In place of calculations or measurements, all entries below give a machine-learned model's estimate of what the named method would yield. Some random noise has been added.

If you need the binding energy (drop in energy from two distant neutral defects to one neutral pair) for a vacant Ga site in GaAs after capturing a single Nb interstitial, ML-predicted HSE06 gives 4.2 eV.
System: the nearest-neighbour configuration of substitutional As on the O site and substitutional Bi on the O site in GeO2 (P42/mnm); functional: ML-predicted HSE06; complex binding energy (sum of the two neutral formation energies minus that of the neutral pair): 0.94 eV.
In this work, the association energy (energy released on pairing, with all species neutral) for a defect pair in zinc-blende ZnSe with one O atom in an interstitial position next to a vacant Zn site at the ML-predicted HSE06 level is about 1.0 eV.
Method: ML-predicted r2SCAN+rVV10; property: interfacial work of separation; structure: RuO2(100) (rutile structure) coated with Pt(111), with H at a coverage of 0.20 ML at the boundary (remark: this method has passed no lab check, and failed one on pairs that react); value: 1.2 J/m2.
We report the ML-predicted r2SCAN bulk-to-interface transfer energy (dopant energy at the best interface site minus that in the semiconductor) for a single C atom replacing Si at the plane of contact between Nb3Sn and Si(110) (remark: an idealized interface) as about -1.1 eV.
The entry for interstitial Ag bound to the vacancy-centred NV cluster in Ge records the ML-predicted HSE06 interstitial trapping energy (energy before capture minus energy after, neutral charge states throughout) as 4.1 eV.
Applied to the Al_Si substitutional defect at the boundary between Si(001) and a film of HfGe2 (C49) (remark: an idealized interface), ML-predicted r2SCAN gives the segregation energy as -1.3 eV.
